Neither calculated nor measured, every value below is a machine-learned model's estimate of what the named method would find. Some random noise has been added.

In the estimated r2SCAN meta-GGA description of the nitrogen interstitial sitting between the ScNi2Ga (relaxed from COD 1523490) film and the Si(001) surface (remark: an idealized interface), the interface segregation energy (referenced to the dopant inside the semiconductor, negative if the best interface site attracts it) is -1.88 eV.
The predicted binding energy for neutral defects (positive if bound) for the N_O–O_i pair in cassiterite (SnO2), using estimated HSE06 hybrid DFT, is 1.9 eV.
The value we adopt for the estimated r2SCAN+rVV10 work of separation (relaxed separated slabs minus the joined interface, per unit area, with the impurity on its preferred side) of LiNbO3(11-20) covered first with boron at 2.4 atoms per nm² and then with Au(111) (remark: this method failed a lab check: a work of adhesion's change between two substrates) is 1.2 J/m2.
The estimated r2SCAN+rVV10 functional places the work of separation after relaxation for Ag(111) deposited over oxygen impurities at 7.2e14 cm⁻² on LaScO3(001) (remark: this method failed a lab check: a work of adhesion's change between two substrates) at about 1.3 J/m2.
For selenium occupying one Si site at the Er/Si(001) interface (remark: an idealized interface), the estimated r2SCAN meta-GGA dopant segregation energy (best interface site relative to the semiconductor interior, negative if the interface is preferred) is about -3.89 eV.
In the estimated HSE06 hybrid DFT description of interstitial Nb next to interstitial Ta in rutile SnO2 (P42/mnm), the binding energy (positive if they attract) (between neutral defects) is -0.19 eV.
The short answer is that the estimated r2SCAN meta-GGA work of separation (relaxed, with the impurity staying on whichever surface gives the lower energy) for an interface holding carbon at 0.10 monolayer coverage between TiN(001) and TiSi(210) (remark: not checked against measurements) is 1.2 J/m2.
The short answer is that the estimated r2SCAN meta-GGA interface segregation energy for an interstitial copper atom at the interface between LaSn3 (relaxed from COD 5910073) and Si(110) (remark: an idealized interface) is about -2.0 eV.
The estimated HSE06 hybrid DFT result for the complex binding energy (neutral pair from neutral constituents, positive = bound) of the vacancy-Li pair (Vac_In–Li_In) in zinc-blende InP is 0.2 eV.
For a film of Re(0001) on β-silicon nitride-type Si3N4(0001) with boron impurities at 1.0e15 cm⁻² at the interface (remark: this method failed its lab check), we find the estimated r2SCAN+rVV10 relaxed work of adhesion to be about 3.4 J/m2.
The estimated HSE06 hybrid DFT binding energy (positive if they attract) (between neutral defects) for a vacancy of O next to interstitial Fe in rutile TiO2 (P42/mnm) is -0.2 eV.
Estimated r2SCAN meta-GGA interface segregation energy (lowest-energy interface site minus semiconductor bulk site) for the sulfur interstitial at the plane of contact between V3Ge and SiGe(001) (remark: an idealized interface): -2.8 eV.
For an interstitial iron atom where Zn (hcp) meets Si(001) (remark: an idealized interface), we find the estimated r2SCAN meta-GGA interface segregation energy (referenced to the dopant inside the semiconductor, negative if the best interface site attracts it) to be -1.1 eV.
